Surrogate-model predictions

Q: What does ML-predicted r2SCAN+rVV10 give for the MoC (10-10) [P-6m2]/Rb2HgO2 (001) [I4/mmm] interface (remark: this method failed a lab check: work of separation)?
A: The interfacial work of separation is 0.43 J/m2.

Q: What does ML-predicted r2SCAN+rVV10 give for the MnO (100) [Fm-3m]/LiAlSi (110) [F-43m] interface?
A: The interfacial work of separation is 1.05 J/m2.

Task: estimate the ML-predicted r2SCAN+rVV10 result for the MgS (100) [Fm-3m]/CaCd2As2 (0001) [P-3m1] interface.
Answer: interfacial work of separation 0.58 J/m2

Task: estimate the ML-predicted r2SCAN+rVV10 result for the ThIr5 (11-21) [P6/mmm]/FePt (100) [P4/mmm] interface.
Answer: interfacial work of separation 4.82 J/m2

Q: What does ML-predicted r2SCAN+rVV10 give for I4/mcm TiSb2(112) on P63/mmc Ti3SiC2(0001)?
A: The interfacial work of separation is 3.58 J/m2.

Q: What does ML-predicted r2SCAN+rVV10 give for the In (110) [I4/mmm]/TaTe4 (100) [P4/mcc] interface?
A: The interfacial work of separation is 0.72 J/m2.

Task: estimate the ML-predicted r2SCAN+rVV10 result for Pm-3m HfRu(110) on Fm-3m Na2Se(111) (remark: this method failed a lab check: work of separation).
Answer: interfacial work of separation 0.66 J/m2

Q: What does ML-predicted r2SCAN+rVV10 give for the BiAlO3 (11-20) [R3c]/Ga2AsP (100) [P-4m2] [zincblende (110)] interface?
A: The interfacial work of separation is 1.52 J/m2.

Q: What does ML-predicted r2SCAN+rVV10 give for the Ti (10-11) [P63/mmc]/BaTiO3 (100) [P4mm] interface (remark: this method failed a lab check: work of separation)?
A: The interfacial work of separation is 3.49 J/m2.

Q: What does ML-predicted r2SCAN+rVV10 give for the Hf2N2S (0001) [P-3m1]/NaScO2 (0001) [R-3m] interface?
A: The interfacial work of separation is 0.5 J/m2.

Q: What does ML-predicted r2SCAN+rVV10 give for the ScAl3 (110) [Pm-3m]/CuI (100) [F-43m] interface (remark: this method failed a lab check: work of separation)?
A: The interfacial work of separation is 1.22 J/m2.

Task: estimate the ML-predicted r2SCAN+rVV10 result for the TbMg (100) [Pm-3m]/NbSe3 (10-1) [P21/m] interface.
Answer: interfacial work of separation 2.94 J/m2

Q: What does ML-predicted r2SCAN+rVV10 give for Bi (0001)/scheelite-type CaMoO4 (112) (remark: this method failed a lab check: a work of adhesion's change between two substrates)?
A: The interfacial work of separation is 0.32 J/m2.

Q: What does ML-predicted r2SCAN+rVV10 give for the SrMg2As2 (10-11) [P-3m1]/SrZn2As2 (10-11) [P-3m1] interface?
A: The interfacial work of separation is 1.26 J/m2.

Q: What does ML-predicted r2SCAN+rVV10 give for the Ag3PS4 (100) [Pmn21]/SiO2 (10-11) [P3221] interface?
A: The interfacial work of separation is 0.95 J/m2.

Task: estimate the ML-predicted r2SCAN+rVV10 result for Ce(111) on HfO2(−111) (baddeleyite structure) (remark: this method failed a lab check: a work of adhesion's change between two substrates).
Answer: interfacial work of separation 1.91 J/m2

Task: estimate the ML-predicted r2SCAN+rVV10 result for P4132 Mo3Al2C(110) on P4132 Nb3Al2C(110).
Answer: interfacial work of separation 5.08 J/m2

Task: estimate the ML-predicted r2SCAN+rVV10 result for P63/mcm Ti5Si3(10-10) on Cmcm ZrSi(010).
Answer: interfacial work of separation 3.43 J/m2

Task: estimate the ML-predicted r2SCAN+rVV10 result for Pm-3m ScRh3(111) on Fm-3m PbF2(111) (remark: this method failed a lab check: work of separation).
Answer: interfacial work of separation 1.29 J/m2

Q: What does ML-predicted r2SCAN+rVV10 give for I41/amd CaCrO4(110) on Fm-3m KCl(100)?
A: The interfacial work of separation is 0.28 J/m2.

Task: estimate the ML-predicted r2SCAN+rVV10 result for the In4Sn3O12 (01-1) [P-1]/MgF2 (110) [P42/mnm] interface.
Answer: interfacial work of separation 0.98 J/m2

Task: estimate the ML-predicted r2SCAN+rVV10 result for P42/mnm Ti2N(110) on P-62m TaN(10-10).
Answer: interfacial work of separation 5.63 J/m2

Q: What does ML-predicted r2SCAN+rVV10 give for the ZrNi3 (10-10) [P63/mmc]/Au (111) [Fm-3m] interface?
A: The interfacial work of separation is 3.33 J/m2.

Q: What does ML-predicted r2SCAN+rVV10 give for the ScB2 (10-11) [P6/mmm]/Y2SiO5 (10-1) [C2/c] interface (remark: this method failed a lab check: work of separation)?
A: The interfacial work of separation is 1.62 J/m2.